A fitted model's guesses for real and hypothetical materials (not simulated directly)

We ran ML-DFT (r2SCAN) on trigonal Ca18O17(O2) (No. 164) (temperature: 300) and found that its average LTC at 300 K excluding isotope scattering, from r2SCAN Boltzmann transport calculations is 9 W/(m·K).
We ran ML-r2SCAN+rVV10 on monoclinic K4CeThSi6O18 (No. 15) (evaluated at temperature T = 300 K) and found that its lattice thermal conductivity without isotope scattering is 1.3 W/(m·K).
When MgZnSeS (R3m) (at 300 K) is calculated with ML-DFT (r2SCAN), the lattice thermal conductivity without isotope scattering is 18 W/(m·K).
When hexagonal C15H18N4O2 (No. 182) (evaluated at temperature T = 300 K) is calculated with ML-r2SCAN+U, the lattice thermal conductivity without isotope scattering is 1.5 W/(m·K).
We ran ML-DFT (r2SCAN) on triclinic Hf3SnO8 (No. 1) (evaluated at temperature T = 300 K) and found that its lattice thermal conductivity without isotope scattering is 8 W/(m·K).
When trigonal LaSc(PO4)2 (No. 164) (evaluated at temperature T = 300 K) is calculated with ML-DFT (r2SCAN), the lattice thermal conductivity without isotope scattering is 2.5 W/(m·K).
When rhombohedral Ba4As2TeO12 (No. 160) (evaluated at temperature T = 300 K) is calculated with ML-DFT (r2SCAN), the lattice thermal conductivity without isotope scattering is 0.9 W/(m·K).
When BaNaIn2HgP3 (P63/mmc) (at 300 K) is calculated with ML-DFT (r2SCAN), the lattice thermal conductivity without isotope scattering is 2.1 W/(m·K).
We ran ML-DFT (r2SCAN) on Pb2ZnCaS4 (Pmn21) and found that its average LTC at 300 K excluding isotope scattering, from r2SCAN Boltzmann transport calculations is 1.2 W/(m·K).
When Mg2AlCr3S8 (R-3m) (at 300 K) is calculated with ML-DFT (r2SCAN), the lattice thermal conductivity without isotope scattering is 17 W/(m·K).
When cubic CaMg3Ga8O16 (No. 227) (evaluated at temperature T = 300 K) is calculated with ML-r2SCAN+U, the lattice thermal conductivity without isotope scattering is 10 W/(m·K).
When monoclinic Li12Ag3Sb3P22 (No. 14) is calculated with ML-r2SCAN+rVV10, the average LTC at 300 K excluding isotope scattering, from r2SCAN Boltzmann transport calculations is 1.0 W/(m·K).
We ran ML-r2SCAN+U on monoclinic Ni2Te3O8 (No. 15) (evaluated at temperature T = 300 K) and found that its lattice thermal conductivity without isotope scattering is 4 W/(m·K).
When triclinic InFe3O6 (No. 2) (evaluated at temperature T = 300 K) is calculated with ML-DFT (r2SCAN), the lattice thermal conductivity without isotope scattering is 8 W/(m·K).
We ran ML-r2SCAN+rVV10 on monoclinic FrKBeSiTe2Se2 (No. 9) and found that its average LTC at 300 K excluding isotope scattering, from r2SCAN Boltzmann transport calculations is 0.5 W/(m·K).
We ran ML-r2SCAN+rVV10 on monoclinic YTlS3 (No. 11) (evaluated at temperature T = 300 K) and found that its lattice thermal conductivity without isotope scattering is 1.1 W/(m·K).
When monoclinic Zn11Cd8Se15S4 (No. 15) (temperature: 300) is calculated with ML-r2SCAN+rVV10, the average LTC at 300 K excluding isotope scattering, from r2SCAN Boltzmann transport calculations is 4 W/(m·K).
We ran ML-DFT (r2SCAN) on tetragonal ZrTi2N4 (No. 91) (evaluated at temperature T = 300 K) and found that its lattice thermal conductivity without isotope scattering is 4 W/(m·K).
When triclinic Tl3RhF7 (No. 1) (evaluated at temperature T = 300 K) is calculated with ML-DFT (r2SCAN), the lattice thermal conductivity without isotope scattering is 0.5 W/(m·K).
When cubic Y2HgO4 (No. 227) (temperature: 300) is calculated with ML-DFT (r2SCAN), the average LTC at 300 K excluding isotope scattering, from r2SCAN Boltzmann transport calculations is 4 W/(m·K).
When tetragonal SrCdCa2S4 (No. 121) is calculated with ML-DFT (r2SCAN), the average LTC at 300 K excluding isotope scattering, from r2SCAN Boltzmann transport calculations is 2.8 W/(m·K).
When monoclinic Au2Si2O7 (No. 15) (evaluated at temperature T = 300 K) is calculated with ML-DFT (r2SCAN), the lattice thermal conductivity without isotope scattering is 8 W/(m·K).
When tetragonal Ag2MgSiSe4 (No. 121) is calculated with ML-r2SCAN+rVV10, the average LTC at 300 K excluding isotope scattering, from r2SCAN Boltzmann transport calculations is 0.7 W/(m·K).
We ran ML-DFT (r2SCAN) on orthorhombic Na3Ni7Al6O24 (No. 38) (evaluated at temperature T = 300 K) and found that its lattice thermal conductivity without isotope scattering is 15 W/(m·K).
We ran ML-DFT (r2SCAN) on BiAl4Sb5 (I-4) (temperature: 300) and found that its average LTC at 300 K excluding isotope scattering, from r2SCAN Boltzmann transport calculations is 9 W/(m·K).
When trigonal WMoSe3S (No. 156) (evaluated at temperature T = 300 K) is calculated with ML-r2SCAN+rVV10, the lattice thermal conductivity without isotope scattering is 54 W/(m·K).
We ran ML-DFT (r2SCAN) on rhombohedral Ca2YBiS6 (No. 146) (evaluated at temperature T = 300 K) and found that its lattice thermal conductivity without isotope scattering is 2.6 W/(m·K).
We ran ML-DFT (r2SCAN) on rhombohedral CoCr2TiO6 (No. 146) and found that its average LTC at 300 K excluding isotope scattering, from r2SCAN Boltzmann transport calculations is 18 W/(m·K).
When KYO2 (R-3m) is calculated with ML-r2SCAN+rVV10, the average LTC at 300 K excluding isotope scattering, from r2SCAN Boltzmann transport calculations is 10 W/(m·K).
We ran ML-DFT (r2SCAN) on Y3CoGaS7 (P63) (at 300 K) and found that its lattice thermal conductivity without isotope scattering is 1.4 W/(m·K).
When FeCrO3 (R-3) (at 300 K) is calculated with ML-DFT (r2SCAN), the lattice thermal conductivity without isotope scattering is 17 W/(m·K).
We ran ML-DFT (r2SCAN) on monoclinic Cd5In3Ag5B2Te15 (No. 8) and found that its average LTC at 300 K excluding isotope scattering, from r2SCAN Boltzmann transport calculations is 0.9 W/(m·K).